Task: estimate the ML-r²SCAN result for W61Mg23B16 metallic glass (at.%) (remark: a learned potential made the glass).
Answer: formation energy relative to the pure elements 0.34 eV per atom

Task: estimate the ML-r2SCAN+rVV10 result for K2Pt2V2OS7 (Pmn21).
Answer: electron band mass 3.7 mₑ

Task: estimate the ML-HSE06 result for CaIn2GeN4 (Pmn21).
Answer: estimated energy band gap 2.05 eV

Q: What does ML-r2SCAN+D3 give for a-Ge81Si7Sb12 (at.%) (remark: a learned potential made the glass)?
A: The estimated band gap (tail states excluded) is 1.26 eV.